Estimated by a model fitted to DFT

ML-predicted HSE06 predicts that Nb at a site normally held by In next to substitutional Al on the In site in InGaZnO4 (P2/m) (an ordered alloy) has a neutral complex dissociation energy of 0.08 eV.

ML-predicted HSE06 predicts that the first-neighbour pair formed by substitutional N on the O site and an extra Li atom between lattice sites in alpha-Al2O3 has an energy lowering upon pairing, N_O(0) + Li_i(+1) → N_O–Li_i(+1) of 0.15 eV.

estimated HSE06 gives N occupying one O site with the Al-on-Si substitution as its nearest neighbour in quartz (SiO2) (P3221) a stabilization energy of the pair in Al_Si(0) + N_O(+1) → Al_Si–N_O(+1) of 1.93 eV.

ML-estimated HSE06 predicts that the Fe_Al-Cl_i complex in wurtzite AlN (P63mc) has a complex binding energy, Fe_Al(-1) + Cl_i(-1) → Fe_Al–Cl_i(-2) of 0.29 eV.